Machine-learning estimates, not calculations

Task: estimate the ML-predicted r2SCAN+rVV10 result for tetragonal dicobalt boride (101) with a hexagonal tungsten carbide (101̄0) overlayer.
Answer: work of separation 4.73 J/m^2

Q: What does ML-predicted r2SCAN+rVV10 give for orthorhombic TaVO₅(100) with a chalcopyrite silver gallium telluride (110) overlayer?
A: The work of separation is 0.22 J/m^2.

Q: What does ML-predicted r2SCAN+rVV10 give for trigonal BaMg₂As₂(0001) with a fcc actinium(111) overlayer (remark: this method failed a lab check: work of separation)?
A: The work of separation is 1.15 J/m^2.

Task: estimate the ML-predicted r2SCAN+rVV10 result for cubic LuPd(110) with a fcc aluminum(110) overlayer.
Answer: work of separation 2.45 J/m^2

Task: estimate the ML-predicted r2SCAN+rVV10 result for hexagonal silicon nitride (101̄0) with an orthorhombic bismuth sulfide (100) overlayer.
Answer: work of separation 0.94 J/m^2

Q: What does ML-predicted r2SCAN+rVV10 give for fcc rhodium(110) with a C15 YPt₂(100) overlayer?
A: The work of separation is 4.29 J/m^2.

Q: What does ML-predicted r2SCAN+rVV10 give for the cobalt(0001)/Co2Si-structured dinickel silicide (101) interface (remark: this method has passed no lab check, and failed one on pairs that react)?
A: The work of separation is 4.16 J/m^2.

Task: estimate the ML-predicted r2SCAN+rVV10 result for cubic lead selenide (110) with a cuprite cuprous oxide (111) overlayer.
Answer: work of separation 0.94 J/m^2

Task: estimate the ML-predicted r2SCAN+rVV10 result for C15 ZrW₂(110) with an A15 Nb₃Au(100) overlayer.
Answer: work of separation 4.99 J/m^2

Task: estimate the ML-predicted r2SCAN+rVV10 result for trigonal calcium magnesium nitride (0001) with a hexagonal BaAg₅(0001) overlayer (remark: this method failed a lab check: work of separation).
Answer: work of separation 1.15 J/m^2

Task: estimate the ML-predicted r2SCAN+rVV10 result for P4/mmm CoPt(101) on Cmcm CaSO4(100) (remark: this method failed a lab check: work of separation).
Answer: work of separation 0.44 J/m^2

Q: What does ML-predicted r2SCAN+rVV10 give for tetragonal Sm₂O₂Te(103) with a tetragonal InGaP₂(100) [zincblende (110)] overlayer?
A: The work of separation is 0.73 J/m^2.